Predictions of a model fitted to DFT.

Within ML-DFT (r2SCAN), a (112) slab of orthorhombic BAsO4 (boron arsenate) (space group Cmcm, No. 63) is found to have an IP of 8.47 eV.
the junction between β-Al0.5In0.25Ga1.25O3 and β-Al1.25In0.25Ga0.5O3 (substrate: β-Al0.25Ga1.75O3(001)) was studied in an ML model of a dielectric-dependent hybrid + SOC (remark: this method failed a lab check), where its conduction band discontinuity ΔE_c (positive if higher in β-Al1.25In0.25Ga0.5O3) equals 0.48 eV.
Within an ML model of a learned potential, a-Ge35Si17S48 (at.%) is found to have a dens. of 2.77 g/cm3.
Within ML-r2SCAN with HSE06 band edges, a Ga-on-N antisite in rhombohedral gallium tungsten nitride Ga3WN5 (space group R3m, No. 160) (remark: further charges may be stable) is found to have a (+/0) defect level above the top of the valence band of 1.62 eV.
hexagonal Ru(0001) on a cubic CaF2(110) substrate was studied in ML-r2SCAN+rVV10 with HSE06 band edges (remark: this method failed a lab check), where its electron injection barrier equals 3.80 eV.
Interstitial As in Cs3Ag3As2 (space group R-3m) was studied in ML-hybrid DFT (HSE06) (remark: further charges may be stable), where its (+/0) defect level above the top of the valence band equals 0.31 eV.
Al/In site exchange in orthorhombic HfAlInPd3 intermetallic (space group Amm2, No. 38) (charge: 0) was studied in ML-DFT (r2SCAN), where its formation energy of a close antisite pair equals 0.29 eV.
Within ML-DFT-PBEsol, Sc3Ga (space group P63/mmc) is found to have a shear modulus G of 39.4 GPa.
Within ML-r2SCAN+rVV10, monoclinic MoScO4H2 (space group C2/c, No. 15) is found to have a formation enthalpy of -2.21 eV per atom.
A (001) slab of tetragonal SrRuSn4 intermetallic (space group I4/mcm, No. 140) was studied in ML-BEEF-vdW, on RPBE's structures, where its BEEF-vdW oxygen adsorption energy E_ads equals -0.39 eV.
Li9Si2P3Se3S12 (space group P21) was studied in ML-DFT (r2SCAN), where its Tr(κ_L)/3 of the isotopically pure material at room temperature (BTE, r2SCAN functional) equals 1.68 W/(m K).
Within ML-DFT (r2SCAN), a monoclinic LaNaSi2O6(110) slab (space group C2/c, No. 15) is found to have an IP of 6.39 eV.
a rhombohedral Al2AgTlSi2O8(0001) slab (space group R3, No. 146) was studied in ML-r2SCAN+rVV10, where its E_surf equals 0.73 J/m2.
Within ML-r2SCAN on a learned potential's paths, Ti vacancy hopping in tetragonal titanium germanide Ti3Ge (space group P4_2/n, No. 86) (path: the easiest) is found to have a diffusion energy barrier of 1.05 eV.
Cu3SnO4 (space group P2/m) was studied in ML-r2SCAN+U (remark: without LO-TO splitting), where its ω_max(Γ) equals 679 cm⁻¹.
A neutral Tl vacancy in trigonal thallium zirconium telluride TlZrTe2 (space group P-3m1, No. 164) (Tl-rich conditions) was studied in ML-DFT (r2SCAN), where its formation energy equals 0.08 eV.
Within ML-r2SCAN+rVV10 with HSE06 band edges, cubic Ca3SnO(100)/columbite MgNb2O6(100) is found to have a valence band discontinuity ΔE_v (positive if higher in Ca3SnO) of 5.39 eV.
Na4Mg3FeO8 (space group R-3m) was studied in ML-r2SCAN+U, where its hole effective mass m_h* equals 3.6 m_0.
ZnBe3Se4 (space group P-43m) was studied in ML-DFT (r2SCAN), where its high-frequency dielectric constant ε_∞ (r2SCAN) equals 5.75.
orthorhombic Ti5Ir6Zn intermetallic (space group Immm, No. 71) was studied in ML-DFT (r2SCAN), where its K_0 equals 243 GPa.
Sr5Ge3 on top of ZnO(10-10) was studied in ML-r2SCAN with HSE06 band edges (remark: this method failed a lab check), where its electron injection barrier equals -0.19 eV.
Within ML-hybrid DFT (HSE06), Mg12SeS3O8 (space group Pmm2) is found to have a predicted bandgap energy of 3.84 eV.
the junction between AlP and GaAsP (87.5% P) (substrate: GaAs(001)) was studied in ML-HSE06 + SOC (remark: this method failed a lab check), where its valence band discontinuity ΔE_v (positive if higher in AlP) equals -0.67 eV.
Within ML-hybrid DFT (HSE06), a Nb-on-Ti substitution in orthorhombic calcium titanium oxide CaTi2O5 (space group Pbam, No. 55) (remark: further charges may be stable) is found to have a (0/−) defect level above the top of the valence band of 4.25 eV.